Estimates, from a fitted model

# ML-estimated highest zone-center phonon frequency [cm⁻¹]; ML-estimated Debye characteristic temperature [K]
lithium silver silicide LiAgSi2, 490, 356
PI2.76Cl0.24, 380, 107
RbFe3O5, 770, 405
cerium cobalt oxide Ce2CoO4, 610, 380
AgTaSe2S7, 470, 195
Na2CaWSO8, 1100, 352
RbTa(CeO3)3, 700, 393
calcium gadolinium cobalt oxide Ca1.15Gd0.85CoO4, 690, 461